Machine-learning estimates, not calculations

Task: estimate the ML-HSE06 hybrid DFT result for the F_i–Nb_Hf center in monoclinic HfO2.
Answer: binding energy (positive if they attract) (Nb_Hf(0) + F_i(-1) → Nb_Hf–F_i(-1)) 0.14 eV

Q: What does ML-estimated HSE06 hybrid DFT give for the Na_Al–Cl_O center in α-Al2O3?
A: The binding energy (positive if they attract) (Cl_O(+1) + Na_Al(-2) → Cl_O–Na_Al(-1)) is 1.58 eV.

Task: estimate the ML-predicted HSE06 hybrid DFT result for the Mg_C–Ga_C center in beta-SiC.
Answer: binding energy (positive if they attract) (between neutral defects) 1.44 eV

Task: estimate the ML-HSE06 hybrid DFT result for Ge on Zr's site next to Te on O's site in monoclinic ZrO2 (P21/c).
Answer: binding energy (positive if they attract) (Ge_Zr(+1) + Te_O(+6) + h⁺ → Ge_Zr–Te_O(+8)) 1.03 eV

Task: estimate the ML-predicted HSE06 hybrid DFT result for the O_N–K_Ga center in α-GaN.
Answer: binding energy (positive if they attract) (K_Ga(-1) + O_N(+1) → K_Ga–O_N(0)) 1.65 eV

Task: estimate the surrogate HSE06 hybrid DFT result for B on N's site next to Ba on B's site in h-BN (P63/mmc).
Answer: binding energy (positive if they attract) (B_N(+1) + Ba_B(+1) → B_N–Ba_B(+2)) 3.61 eV